Estimated by a model fitted to DFT

LiPb(011̄2) (R3̄m)/magnesium phosphide (110) (Ia3̄) junction / ML-estimated r2SCAN+rVV10 (remark: this method failed a lab check: work of separation) / work of separation 0.82 J/m²
Zr₃Te(101) (I4̄)/gold(111) (Fm3̄m) junction / ML-estimated r2SCAN+rVV10 / work of separation 2.9 J/m²
F-43m ZnSe(100) on R-3m NaLuS2(10-14) / ML-estimated r2SCAN+rVV10 / work of separation 0.88 J/m²
sodium(110)/Al₂SiO₅(101) / ML-estimated r2SCAN+rVV10 (remark: this method failed a lab check: a work of adhesion's change between two substrates) / work of separation 0.86 J/m²
Fm-3m PtSn2(111) on I-42m Ag2ZnSnS4(001) / ML-estimated r2SCAN+rVV10 (remark: this method failed a lab check: work of separation) / work of separation 0.86 J/m²
vanadium aluminum carbide (0001) (P6₃/mmc)/ThNi₂(101̄1) (P6/mmm) junction / ML-estimated r2SCAN+rVV10 / work of separation 3.89 J/m²
CuAu(101)/α-silicon nitride-structured silicon nitride (0001) / ML-estimated r2SCAN+rVV10 (remark: this method failed its lab check) / work of separation 1.17 J/m²
scandium dodecaboride (100) (Fm3̄m)/tungsten trioxide (001) (P4/nmm) junction / ML-estimated r2SCAN+rVV10 (remark: this method failed a lab check: work of separation) / work of separation 1.56 J/m²
PmPo(100) (Fm3̄m)/boron nitride (110) (F4̄3m) junction / ML-estimated r2SCAN+rVV10 (remark: this method failed a lab check: work of separation) / work of separation 0.74 J/m²
Ti₂GaN(0001) (P6₃/mmc)/lithium peroxide (112̄0) (P6₃/mmc) junction / ML-estimated r2SCAN+rVV10 (remark: this method failed a lab check: work of separation) / work of separation 8.6 J/m²
LuMg(111) (Pm3̄m)/lanthanum oxide (0001) (P3̄m1) junction / ML-estimated r2SCAN+rVV10 (remark: this method failed a lab check: work of separation) / work of separation 1.55 J/m²
I-42d CaGeN2(110) on P42/mnm TiO2(100) / ML-estimated r2SCAN+rVV10 / work of separation 1.25 J/m²
magnesium metavanadate (101̄) (C2/m)/zinc fluoride (110) (P4₂/mnm) junction / ML-estimated r2SCAN+rVV10 / work of separation 0.67 J/m²
Pnma TiSi(001) on I4/mmm Ca4P2O(110) / ML-estimated r2SCAN+rVV10 (remark: this method failed a lab check: work of separation) / work of separation 1.05 J/m²
Al₃Sc(111)/strontium oxide (110) / ML-estimated r2SCAN+rVV10 (remark: this method failed a lab check: a work of adhesion's change between two substrates) / work of separation 1.68 J/m²
manganese selenide (100) (Fm3̄m)/phosphorus(010) (Cmce) junction / ML-estimated r2SCAN+rVV10 / work of separation 0.44 J/m²
tantalum carbide (100) (Fm3̄m)/HgIn(112̄0) (R3̄m) junction / ML-estimated r2SCAN+rVV10 / work of separation 1.16 J/m²
R-3m KErTe2(0001) on P-3m1 CaCd2As2(0001) / ML-estimated r2SCAN+rVV10 / work of separation 0.41 J/m²
PrHg(100) (Pm3̄m)/BaAu₂P₄(001) (Fddd) junction / ML-estimated r2SCAN+rVV10 (remark: this method failed a lab check: work of separation) / work of separation 2.45 J/m²
Ni(001) on Ti-ended Ti3AlC2(0001) (312 MAX structure) / ML-estimated r2SCAN+rVV10 (remark: this method has passed no lab check, and failed one on pairs that react) / work of separation 5.29 J/m²
cobalt monoboride (110) (Pnma)/thorium oxysulfide (001) (P4/nmm) junction / ML-estimated r2SCAN+rVV10 (remark: this method failed a lab check: work of separation) / work of separation 1.49 J/m²
rhenium(0001) (P6₃/mmc)/iridium trifluoride (101̄4) (R3̄c) junction / ML-estimated r2SCAN+rVV10 (remark: this method failed a lab check: work of separation) / work of separation 3.33 J/m²
LuPd(100) (Pm3̄m)/indium monoselenide (0001) (P6̄m2) junction / ML-estimated r2SCAN+rVV10 (remark: this method failed a lab check: work of separation) / work of separation 2.26 J/m²
TmAu(110) (Pm3̄m)/zinc oxide (101̄0) (P6₃mc) junction / ML-estimated r2SCAN+rVV10 (remark: this method failed a lab check: work of separation) / work of separation 2.41 J/m²